P6/mmm TiB2(10-12) on P-3m1 Rb2PtC2(10-10) by ML-r2SCAN+rVV10 with HSE06 band edges (remark: this method failed a lab check) -> Schottky barrier height for electrons 0.39 eV
Cs2Cu3Au3S4(13-1) surface [Cm] by ML-r2SCAN+rVV10 -> surface energy γ 0.38 J m-2
ScAlN2(010) [wurtzite (10-10)]/hexagonal MoTe2(0001) interface by ML-r2SCAN+rVV10 with HSE06 band edges -> band offset VBM(ScAlN2) − VBM(MoTe2) -0.08 eV
a-SiO2/(Be,Mo)Ox/a-HfO2 (Be:Mo = 50:50 in the interlayer) by ML-r2SCAN (remark: a learned potential made the glass; this method failed a lab check; the HfO2 is largely crystalline) -> gate threshold voltage shift -0.020 V
ScPtIrSn [Cmc2_1] by ML-r2SCAN -> shear modulus G 58 GPa
MgB4 [Pnma], Si substituting for B, in the growth that favours it most by ML-r2SCAN with HSE06 band edges (remark: further charges may be stable) -> formation energy with the Fermi level at midgap 2.31 eV
a-Si28.7Ti4.9Al4.2O39.8N22.4 by ML-r2SCAN (remark: a learned potential made the glass) -> formation energy per atom (ΔEf) -2.20 eV/atom
In3As3SeO(100) surface [P-1] by ML-r2SCAN+rVV10 -> surface energy γ 0.41 J m-2
AgGa2AsSe2 [I-4m2], Au substituting for As, in the growth that favours it most by ML-r2SCAN+rVV10 with HSE06 band edges (remark: further charges may be stable) -> formation energy with the Fermi level at midgap 1.82 eV
AuGa4Te7 [Pmn21], (230) surface by ML-r2SCAN+rVV10 -> work function 5.13 eV
a-Zn30.4Ta11.2O58.4 by ML-r2SCAN (remark: a learned potential made the glass) -> static dielectric constant ε0 15.9
ScNi4Ca2 [I4/mmm] by ML-r2SCAN -> Drude plasma energy ħΩ_p 3.19 eV
R-3m Bi(0001) on Pmc21 AlInN2(010) [wurtzite (10-10)] by ML-r2SCAN+rVV10 with HSE06 band edges (remark: this method failed a lab check) -> Schottky barrier height for electrons 0.83 eV
FePF8 [P4/mmm] by ML-HSE06 -> estimated bandgap energy 5.15 eV
AgMn/amorphous HfSiO4 by ML-r2SCAN (remark: a learned potential made the glass) -> unrelaxed W_sep 0.28 J m-2
Pnnm CaCl2(010) on P-4m2 HgCdTe2(001) [zincblende (100)] by ML-r2SCAN+rVV10 (remark: this method failed a lab check) -> separation work 0.23 J m-2